These calculated values have been blurred a little, so none is exact

formula; space group; case; method; remark; energy released by the reaction C_O(+6) + Cu_i(+1) → C_O–Cu_i(+7) [eV]
monoclinic HfO2; P21/c; copper interstitial beside carbon on the oxygen site; approximate HSE06; "C_O–Cu_i(+7) may not be converged; the host may rearrange around C_O(+6); C_O(+6) may not be converged; a level of C_O–Cu_i may be missing"; -0.65